Estimated by a model fitted to DFT

{"compound": "alpha-alumina", "space_group": "R-3c, no. 167", "system": "(V_{Al} + V_{Al}) complex", "method": "ML-estimated HSE", "remark": "shallow levels aren't counted", "(3−/4−) CTL above the VBM [eV]": 2.39}
{"compound": "monoclinic hafnium oxide", "space_group": "P21/c, no. 14", "system": "(P_{O} + O_{Hf}) complex", "method": "surrogate HSE", "remark": "shallow levels aren't counted", "(5+/3+) CTL above the VBM [eV]": 1.52}
{"compound": "IGZO", "space_group": "P2/m, no. 10", "system": "(In_{O} + Fe_{Zn}) complex, an ordered alloy", "method": "ML-predicted HSE", "remark": "shallow levels aren't counted", "(6+/5+) CTL above the VBM [eV]": 0.16}
{"compound": "cubic yttrium oxide", "system": "(Ti_{Y} + Sc_{Y}) complex", "method": "estimated HSE", "remark": "shallow levels aren't counted", "(0/1−) CTL above the VBM [eV]": 5}
{"compound": "wurtzite AlN", "space_group": "P63mc", "system": "Be on Al's site next to Re on Al's site", "method": "surrogate HSE", "remark": "shallow levels aren't counted", "(1+/0) CTL above the VBM [eV]": 2.68}
{"compound": "hexagonal boron nitride", "system": "complex of a Zn substitutional on B and a C interstitial", "method": "ML-predicted HSE", "Eb (> 0 is attractive) for EF at midgap [eV]": 1.26}
{"compound": "zirconia", "space_group": "P42/nmc, no. 137", "system": "diffusion of the As_{Zr}-V_{Zr} complex, tetragonal, q=-3", "method": "surrogate r²SCAN", "migration barrier [eV]": 3.04}
{"compound": "silicon carbide", "space_group": "F-43m, no. 216", "system": "diffusion of the S_{C}-V_{C} complex, 3C, q=+2", "method": "ML-predicted HSE", "migration barrier [eV]": 5.19}
{"compound": "wurtzite GaN", "space_group": "P63mc", "system": "P on N's site next to Sr on Ga's site", "method": "surrogate HSE", "Eb (> 0 is attractive) for EF at midgap [eV]": -0.47}
{"compound": "rhombohedral LaAlO3", "space_group": "R-3c", "system": "Sn on La's site next to interstitial vanadium (V, which isn't a vacancy)", "method": "ML-HSE", "Eb (> 0 is attractive) for Sn_{La}[1+] + vanadium_{i}[1+] ⇌ (Sn_{La}–vanadium_{i})[2+] [eV]": 0.93}
{"compound": "zinc blende gallium arsenide", "system": "(Be_{i} + B_{Ga}) complex", "method": "estimated HSE", "Eb (> 0 is attractive) for neutral defects [eV]": 0.67}
{"compound": "diamond cubic Si", "space_group": "Fd-3m", "system": "Be on Si's site next to Mg on Si's site", "method": "estimated HSE", "Eb (> 0 is attractive) for Be_{Si}[2−] + Mg_{Si}[1+] + h⁺ ⇌ (Be_{Si}–Mg_{Si})[0] [eV]": 1.73}
{"compound": "wurtzite zinc oxide", "system": "defect pair of vanadium in an interstitial position and fluorine replacing oxygen", "method": "ML-predicted HSE", "Eb (> 0 is attractive) for EF at the CBM [eV]": -0.35}
{"compound": "hexagonal lanthanum oxide", "space_group": "P-3m1, no. 164", "system": "(Ta_{La} + N_{O}) complex", "method": "ML-predicted HSE", "remark": "shallow levels aren't counted", "(0/1−) CTL above the VBM [eV]": 4.56}
{"compound": "quartz-type germanium dioxide", "system": "(V_{Ge} + In_{Ge}) complex", "method": "ML-HSE", "Eb (> 0 is attractive) for In_{Ge}[0] + V_{Ge}[0] ⇌ (In_{Ge}–V_{Ge})[0] [eV]": 1.99}
{"compound": "zinc blende indium phosphide", "system": "(F_{i} + As_{In}) complex", "method": "ML-predicted HSE", "Eb (> 0 is attractive) for As_{In}[0] + F_{i}[1−] ⇌ (As_{In}–F_{i})[1−] [eV]": 0.34}